Machine-learning estimates, not calculations

| Compound | Symmetry | System | Method | Remark | Position of the +2/+1 level above the VBM [eV] |
|---|---|---|---|---|---|
| 3C-SiC | F-43m | S-on-C substitution adjacent to a single Cr atom replacing C | estimated HSE06 | shallow levels aren't counted | 2.18 |